Estimated by a model fitted to DFT

At the ML-predicted r2SCAN+rVV10 level, the PrCd(110)/CaZnF4(101) interface (remark: this method failed a lab check: work of separation) shows a work of separation of 1.81 J/m².
According to ML-predicted r2SCAN+rVV10, the WS2(0001)/Ge2As2Te5(0001) interface has a work of separation of 0.29 J/m².
According to ML-predicted r2SCAN+rVV10, the LiPd(10-10)/RbNdS2(10-11) interface (remark: this method failed a lab check: work of separation) has a work of separation of 0.91 J/m².
At the ML-predicted r2SCAN+rVV10 level, P4/mmm NbIr(110) on Pm-3m ScAl3(110) shows a work of separation of 4.12 J/m².